Crystal	Symmetry	Case	Method	Ionization energy [eV]
Sc9GeMoAu2O21	Pmm2	(0 1 0) surface plane	ML-r2SCAN	5.97